Estimates for ideal, clean interfaces

At the estimated r2SCAN+rVV10 level, R32 Ni3Se2(10-11) on I4/mcm W2B(211) shows a work of separation of 2.65 J/m².
According to estimated r2SCAN+rVV10, the Al3Sc (111)/GeO2 (110) (rutile structure) interface (remark: this method failed a lab check: a work of adhesion's change between two substrates) has a work of separation of 1.8 J/m².
According to estimated r2SCAN+rVV10, an orthorhombic Pb3O4 (110)/rhombohedral CuRhO2 (10-14) junction has a work of separation of 0.47 J/m².
At the estimated r2SCAN+rVV10 level, a tetragonal ZrAl3 (001)/A15 W (100) junction shows a work of separation of 4.35 J/m².
According to estimated r2SCAN+rVV10, Fm-3m HoS(100) on Cmcm CsCuO(110) (remark: this method failed a lab check: work of separation) has a work of separation of 0.56 J/m².
According to estimated r2SCAN+rVV10, the TiN (001)/Cu2O (111) (cuprite type) interface (remark: this method failed a lab check: a work of adhesion's change between two substrates) has a work of separation of 1.47 J/m².
At the estimated r2SCAN+rVV10 level, a WC-type ZrTe (10-11)/cubic pyrochlore Ca2Nb2O7 (110) junction (remark: this method failed a lab check: work of separation) shows a work of separation of 1.28 J/m².
At the estimated r2SCAN+rVV10 level, a cubic YPd3 (111)/α-CaF2 (111) junction (remark: this method failed a lab check: work of separation) shows a work of separation of 0.72 J/m².